1. monoclinic ScSnS3 (C2/m), temperature: 300: ML-r²SCAN mean lattice thermal conductivity with one isotope of each element at 300 K by the Boltzmann equation in r2SCAN 2.28 W/(m K)
2. NaErO2 (P21/c), at 300 K: ML-r²SCAN isotopically pure lattice thermal conductivity 5.7 W/(m K)